Values estimated by a neural network for materials that may not exist (not simulated directly)

formula & space group & case & theory & activation energy for migration [eV] \\
\hline
Ti2TeO6 & C2 & Te migration by the vacancy mechanism, charge: 2, path: the easiest & ML-HSE06 on a learned potential's paths & 2.01 \\
Ag2SiO3 & P212121 & Ag migration by the interstitial mechanism, charge: 2, path: the easiest & ML-r²SCAN on a learned potential's paths & 0.12 \\
FrK3Sc5Cr15S32 & I4mm & Fr migration by the vacancy mechanism, charge: 1, path: the easiest & ML-r²SCAN on a learned potential's paths & 1.45 \\
tetragonal Sc$_4$GaN$_2$S & No. 98 & migration of the N vacancy, path: the easiest & ML-r²SCAN on a learned potential's paths & 3.06 \\
L12 Fe$_3$Ge & - & migration of the Fe vacancy, path: the easiest & ML-r²SCAN on a learned potential's paths & 1.04 \\
orthorhombic iridium sesquisulfide & No. 60 & migration of the Ir vacancy, ion charge: 3, path: the easiest & ML-HSE06 on a learned potential's paths & 3.38 \\
rhombohedral AgP$_3$Se$_6$ & No. 146 & $\mathrm{Ag_{i}}$ diffusion, ion charge: 2, path: the easiest & ML-r²SCAN on a learned potential's paths & 0.39 \\
cubic Y$_6$Mg$_{16}$N & No. 229 & migration of the Mg vacancy, path: the easiest & ML-r²SCAN on a learned potential's paths & 0.43 \\
TaON & P21/c & O migration by the vacancy mechanism, charge: -2, path: the easiest & ML-r²SCAN on a learned potential's paths & 1.10 \\
hexagonal molybdenum digermanide & No. 180 & migration of the Ge vacancy, path: the easiest & ML-r²SCAN on a learned potential's paths & 0.38 \\
Ba2Nb2O7 & Imma & Ba migration by the vacancy mechanism, charge: 3, path: the easiest & ML-HSE06 on a learned potential's paths & 1.63 \\
monoclinic CaCdVO$_3$Te & No. 15 & $\mathrm{Te_{i}}$ diffusion, ion charge: 1, path: the easiest & ML-r²SCAN on a learned potential's paths & 0.26 \\